Estimates, from a fitted model

# ML-estimated fusion temperature [kelvin]; ML-estimated enthalpy of formation ΔH_f [eV/atom]; ML-estimated shear modulus [GPa]; ML-estimated thermal conductivity k [W/(m K)]; ML-estimated hardness [GPa]
ScPt2 [I4/mmm] | 2157, -1.02, 80, 18, 5.8
CeFe₂Ge₃Mn₂ | 1435, -0.40, 64, 4.3, 6.2
Pt5Rh2 [P63cm] | 1850, 0.01, 80, 53, 1.0
AsAuS₃ | 665, -0.08, 10, 2.0, 1.0
SrMg₅Si₄O₁₄ | 1780, -3.25, 62, 3.1, 9
GaOs₃ | 2044, 0.07, 100, 14, 8.0
Ba₃MgZr₂Bi₂O₁₁ | 1845, -2.84, 64, 1.4, 7.0
TmBr3 | 1174, -2.16, 9, 1.3, 0.67